Approximate values from a learned model for known or invented materials (not calculations).

With ML-r²SCAN with HSE06 band edges, we obtain for Ta_i in barium tantalum nitride (Ba2TaN3) [No. 11] (at the defect's most favorable μ limit) (remark: further charges may be stable) a midgap formation energy of 2.93 eV.

With ML-r²SCAN+U, we obtain for ScFeCo2Ge2P4O19 [No. 11] (calculated at 300 K) a kL (no isotope scattering) of 4.4 W/(m·K).

With ML-r²SCAN on a learned potential's paths, we obtain for vacancy-mediated Mn self-diffusion in manganese cobalt germanide (Mn2CoGe) [No. 44] (path: the easiest) an Em of 0.75 eV.

Calculations on amorphous Fe78Al11B11 with ML-DFT (r2SCAN) (remark: a learned potential made the glass) yield a mass density of 6.93 g/cm³.

With ML-hybrid DFT (HSE06), we obtain for magnesium gallium antimonide (Mg5Ga2Sb6) [No. 55] a predicted Eg of 0.31 eV.

Calculations on the Ga0.8125Al0.1875P/Ga0.625Al0.375As heterojunction, coherently strained to (001)-oriented GaAs with ML-HSE06 + spin-orbit coupling (remark: this method failed a lab check) yield a valence-band offset (first layer minus the second layer) of -0.19 eV.

Calculations on Pr2Si2Pb2SO8 [R-3m] with ML-DFT (r2SCAN) yield a bulk elastic modulus of 98 GPa.

With ML-r²SCAN with HSE06 band edges, we obtain for a V3Si/β-Ga2O3(001) stack (remark: this method failed a lab check) a Schottky barrier Φn of 0.06 eV.